* MnSrF4 (I4_1/a, #88): ML-HSE06 electronic permittivity 2.17
* PbSnCu2In2S8 (P-1, #2): ML-r2SCAN electronic permittivity by r2SCAN 9.7
* Dy4Zn3Ag3As3O18 (P21/c): ML-HSE06 electronic permittivity 3.75
* SnZn2SiN4 (P-1, #2): ML-r2SCANh electronic permittivity 5.32
* WLa2O6 (I-42m, #121): ML-r2SCAN electronic permittivity 3.80
* Hf2Sr3O7 (I4/mmm, #139): ML-HSE06, on the structure from r2SCAN electronic permittivity in HSE06 3.70
* Ru4ZrHfSi2 (P4/mmm, #123): ML-r2SCAN electronic permittivity 26.0
* EuHfSi2O7 (C2): ML-HSE06 electronic permittivity 3.13
* C14H26N4 (P-1, #2): ML-HSE06 electronic permittivity 2.60
* K2AgAl3Ti3O12 (P3): ML-r2SCAN electronic permittivity by r2SCAN 3.33
* BiNa3O3 (I-43m, #217): ML-HSE06 electronic permittivity 3.21
* Rb2HAsO4·2H2O (P2_1/c, #14): ML-HSE06 electronic permittivity 2.30
* SbTeMoO4 (C2/c, #15): ML-HSE06 electronic permittivity 6.78
* Sr2CoHfO6 (Fm-3m): ML-HSE06 electronic permittivity 5.43
* PtNi2S6 (C2/m, #12): ML-HSE06 electronic permittivity 15.9
* Ca7VIr7F44 (Pmna): ML-r2SCAN+U and HSE06 electronic permittivity 2.41